Surrogate-model predictions

Pm-3m MgPd(110) on Pnma NiGe(001) by ML-predicted r2SCAN+rVV10 => ideal work of separation (W_sep) 2.3 J m-2